Estimates, from a fitted model

Table. ML-estimated elastic constant C44 [gigapascals].
MgTiYb = 31.5
In4C3 = 51
Na2.55Li0.45N [P6/mmm] = 11.1
YCo1.5Ni0.5 = 44.2
RbAlCuF6 = 31.1
Cs6Al3FeH17 = 7.4
Sr2MgGe2S7 = 19.8
TiC0.833S0.147 = 165
MnCdO3 [R-3c, rhombohedral] = 58
Nb0.05Mo0.95 = 108
CF2 = 2.88
Na8SeN2 = 18.1
Se0.1Zr0.9 = 48.3
LuBe13 = 128
Sr3MgTa2S9 = 31.8
Mg2In0.9Al0.1 = 17.8
Ba2Mg2ZrSi2Ge = 32.9
Ce3GdAg4Sn4 = 44.6
Ba7F12Br2 = 25.1
Ce0.49Eu0.51Ga4 = 39.4
Dy2Ti2S7 = 42.1
HoNi2CS2 = 52
Re0.5V0.5 = 138
CCdF3 = 14.3